Task: estimate the ML model of the study of adsorption in HSE06+D4 (starting from r²SCAN's structures) result for the (11-24) surface of Fe2Ga in P63/mmc.
Answer: H<sub>2</sub>O adsorption energy (HSE06+D4) -0.64 eV

Q: What does ML-r2SCAN meta-GGA give for a Pt<sub>3</sub>Si/a-Al<sub>2</sub>O<sub>3</sub> stack, with 7 interfacial O atoms per nm² (remark: a learned potential made the glass)?
A: The unrelaxed work of separation is 2.62 J m⁻².

Task: estimate the ML-r2SCAN meta-GGA result for V<sub>3</sub>Ge on Cd<sub>2</sub>SeTe(001).
Answer: interfacial energy 0.88 J m⁻²

Task: estimate the ML-r²SCAN+rVV10 result for SrSn<sub>2</sub>As<sub>2</sub>(0001) with a MgO(100) overlayer (remark: this method failed a lab check).
Answer: work of separation W<sub>sep</sub> 0.36 J m⁻²

Task: estimate the ML-r²SCAN+rVV10 with HSE06 band edges result for P6/mmm NbAu2(10-10) on F-43m BAs(110) (remark: this method failed a lab check).
Answer: n-type barrier height 1.41 eV

Q: What does ML-r²SCAN+rVV10 give for TiIrH<sub>4</sub> in P4/mmm?
A: The estimated energy gap is 0.00 eV.

Task: estimate the ML-r2SCAN meta-GGA result for amorphous Zr<sub>58</sub>Ta<sub>42</sub> (remark: a learned potential made the glass; the modulus is about 15% above a fully relaxed glass's).
Answer: Young's modulus 80 GPa

Task: estimate the ML-HSE06 + spin-orbit coupling result for In<sub>0.1875</sub>Al<sub>0.4375</sub>Ga<sub>0.375</sub>As/Al<sub>0.8125</sub>In<sub>0.1875</sub>As on a (001) GaAs<sub>0.5</sub>Sb<sub>0.5</sub> substrate (remark: this method failed a lab check).
Answer: CBO (In<sub>0.1875</sub>Al<sub>0.8125</sub>As − In<sub>0.1875</sub>Al<sub>0.4375</sub>Ga<sub>0.375</sub>As) 0.21 eV

Q: What does ML-r2SCAN meta-GGA give for the Gd<sub>3</sub>AlO<sub>6</sub>(0001) surface in P-3m1?
A: The surface energy per unit area is 0.94 J m⁻².

Task: estimate the ML-r²SCAN+rVV10 result for Fm-3m Li2O(111) on Fm-3m CaSe(100), fit 2 (remark: this method failed a lab check).
Answer: work of separation W<sub>sep</sub> 0.38 J m⁻²

Task: estimate the ML-r²SCAN, with HSE06's ε∞ result for Ca3FeRhO6 in R-3c.
Answer: static dielectric constant 15.6

Task: estimate the ML-HSE06 hybrid DFT result for Cu<sub>3</sub>P<sub>4</sub>O<sub>13</sub> in P-1.
Answer: optical dielectric constant 2.87

Task: estimate the ML-r2SCAN meta-GGA result for the Zr<sub>2</sub>ScSb(212) surface in P4<sub>2</sub>/mmc.
Answer: work function φ 3.43 eV

Q: What does ML-r2SCAN meta-GGA give for CoSi on c-BN(001)?
A: The interfacial energy is 4.41 J m⁻².

Q: What does ML-GW (G0W0@r²SCAN) give for GaSc<sub>3</sub>Na<sub>6</sub>B<sub>6</sub>O<sub>19</sub> in P2<sub>1</sub>/c?
A: The estimated energy gap is 6.07 eV.

Q: What does ML-HSE06 + spin-orbit coupling give for GaN/Hg<sub>0.25</sub>Zn<sub>0.25</sub>Mg<sub>0.5</sub>Se on a (001) GaSb substrate (remark: this method failed a lab check)?
A: The VBO (GaN − Hg<sub>0.25</sub>Zn<sub>0.25</sub>Mg<sub>0.5</sub>Se) is 0.33 eV.

Q: What does ML-r²SCAN+U and HSE06 give for MnGa2O4 in Fd-3m?
A: The static dielectric constant is 10.6.

Task: estimate the ML-r2SCAN meta-GGA result for Ti2Mn3Ga2IrRh2 in Cm.
Answer: estimated energy gap 0.00 eV

Q: What does ML-r2SCAN meta-GGA give for Ag<sub>2</sub>YBa<sub>2</sub> in P4/mbm?
A: The estimated energy gap is 0.00 eV.

Task: estimate the ML-r²SCAN+rVV10 result for amorphous Si45Ca31Ti24 oxide (remark: a learned potential made the glass).
Answer: Young's modulus 75 GPa

Q: What does ML-HSE06 hybrid DFT give for Sb<sub>Sn</sub> in SnTiO<sub>3</sub> in P6<sub>3</sub>22 (remark: further charges may be stable)?
A: The (1+/0) donor level above the valence band is 1.66 eV.

Task: estimate the ML-r2SCAN meta-GGA result for the Al<sub>15</sub>Sc<sub>2</sub>Mg<sub>3</sub>Y(310) surface in I4<sub>1</sub>md.
Answer: work function φ 4.02 eV

Q: What does ML-r²SCAN+rVV10 give for CrBr<sub>3</sub> in bilayer form (remark: this method failed a lab check)?
A: The ideal work of separation is 0.202 J m⁻².

Q: What does an ML model of a dielectric-dependent hybrid + spin-orbit coupling give for Pb<sub>0.5</sub>Ba<sub>0.5</sub>SnO<sub>3</sub>/PbTiO<sub>3</sub> on a (001) NaSbO<sub>3</sub> substrate (remark: this method failed a lab check)?
A: The CBO (PbTiO<sub>3</sub> − Ba<sub>0.5</sub>Pb<sub>0.5</sub>SnO<sub>3</sub>) is 0.09 eV.